Machine-learning estimates, not calculations

When a Mn–Ca defect pair (MnHf–CaHf) in monoclinic HfO2 is calculated with estimated HSE, the association energy (positive = bound) for (Ca_Hf-Mn_Hf)^3- formed from Ca_Hf^2- + Mn_Hf^- is -0.13 eV.
When an In–Cl defect pair (InSi–ClC) in 4H-SiC [P6_3mc] is calculated with estimated HSE, the association energy (positive = bound) for Fermi level in the middle of the gap is 1.97 eV.
We ran ML-predicted HSE on a vacancy–Li defect pair (VAl–LiAl) in alpha-Al2O3 [R-3c] (remark: shallow levels aren't counted) and found that its (2+/+) charge transition level above the VBM is 0.47 eV.
We ran estimated HSE on interstitial Co next to interstitial vanadium (V, which isn't a vacancy) in diamond cubic Si [Fd-3m] and found that its association energy (positive = bound) for (Co_i-vanadium_i)^0 formed from Co_i^0 + vanadium_i^0 is 0.93 eV.
When S on O's site next to interstitial O in β-Ga2O3 [C2/m] is calculated with estimated HSE, the association energy (positive = bound) for Fermi level at the conduction band minimum is 0.48 eV.
When Al on Zr's site next to W on Zr's site in monoclinic ZrO2 [P21/c] is calculated with ML-estimated HSE, the association energy (positive = bound) for neutral defects is 3 eV.
When a F–C defect pair (F_i–C_Te) in cadmium telluride CdTe is calculated with ML-HSE, the association energy (positive = bound) for neutral defects is 0.8 eV.
We ran surrogate HSE on Va_O-mediated Se_O diffusion in α-quartz SiO2 [P3_221] (2+ charge state) and found that its migration barrier is 3.93 eV.
We ran ML-HSE on migration of the vanadium interstitial in rhombohedral AlLaO3 [R-3c] (2+ charge state) and found that its migration barrier is 2.02 eV.
When a N–C defect pair (N_i–C_i) in zincblende Si0.5Ge0.5 [F-43m] (alloy in an ordered configuration) is calculated with ML-predicted HSE (remark: shallow levels aren't counted), the (+/0) charge transition level above the VBM is 0.15 eV.
We ran ML-estimated HSE on Hf on Ga's site next to interstitial Ga in wurtzite GaN [P63mc] (remark: shallow levels aren't counted) and found that its (4+/2+) charge transition level above the VBM is 1.52 eV.
When Ti on Ge's site next to interstitial Co in diamond-cubic Ge [Fd-3m] is calculated with ML-estimated HSE, the association energy (positive = bound) for neutral defects is 0.23 eV.
When an O–In defect pair (O_i–In_Zn) in zinc oxide ZnO is calculated with ML-HSE, the association energy (positive = bound) for (In_Zn-O_i)^0 formed from In_Zn^+ + O_i^0 + e⁻ is 0.01 eV.
We ran ML-estimated HSE on migration of the S interstitial in gallium arsenide GaAs (2+ charge state) and found that its migration barrier is 1.28 eV.
We ran ML-predicted HSE on a Ti–Ta defect pair (TiHf–TaHf) in hafnon (HfSiO4) and found that its association energy (positive = bound) for neutral defects is 1.5 eV.
We ran ML-HSE on a Cu–C defect pair (Cu_i–C_Zr) in ordered Hf0.5Zr0.5O2 [Pc] (alloy in an ordered configuration) and found that its association energy (positive = bound) for (C_Zr-Cu_i)^+ formed from C_Zr^0 + Cu_i^+ is 1.45 eV.
When a Ti–C defect pair (TiLa–CO) in hexagonal La2O3 is calculated with ML-predicted HSE, the association energy (positive = bound) for neutral defects is 1.86 eV.
We ran ML-HSE on a N–C defect pair (N_i–C_O) in magnesium oxide MgO and found that its association energy (positive = bound) for (C_O-N_i)^3- formed from C_O^2- + N_i^- is -0.38 eV.
When a H–C defect pair (H_i–C_i) in bromellite (BeO) is calculated with surrogate HSE, the association energy (positive = bound) for (C_i-H_i)^4+ formed from C_i^3+ + H_i^+ is -1.71 eV.
We ran ML-predicted HSE on migration of the Br interstitial in zircon-type ZrSiO4 [I4_1/amd] (1- charge state) and found that its migration barrier is 0.14 eV.
We ran estimated HSE on a Te–C defect pair (TeN–CN) in Si2N2O [Cmc2_1] (remark: shallow levels aren't counted) and found that its (+/0) charge transition level above the VBM is 2.04 eV.
When a N–Ca defect pair (NO–CaIn) in bixbyite In2O3 is calculated with estimated HSE (remark: shallow levels aren't counted), the (4+/3+) charge transition level above the VBM is 0.89 eV.
When migration of the Mn interstitial in aluminum nitride AlN (2+ charge state) is calculated with surrogate HSE, the migration barrier is 1.89 eV.
We ran ML-HSE on migration of the Ta interstitial in anatase TiO2 [I4_1/amd] (2+ charge state) and found that its migration barrier is 1.53 eV.
When Si on Ga's site next to interstitial Fe in zinc-blende GaP [F-43m] is calculated with ML-predicted HSE, the association energy (positive = bound) for (Si_Ga-Fe_i)^+ formed from Si_Ga^+ + Fe_i^0 is 0.08 eV.
We ran ML-HSE on a Mn–Mg defect pair (Mn_i–Mg_B) in cubic BN (remark: shallow levels aren't counted) and found that its (+/0) charge transition level above the VBM is 3.22 eV.
We ran ML-estimated HSE on C on In's site next to Lu on Ga's site in CuAu-I ordered InGaAs2 [P-4m2] (an ordered alloy) and found that its association energy (positive = bound) for (C_In-Lu_Ga)^+ formed from C_In^+ + Lu_Ga^0 is 0.44 eV.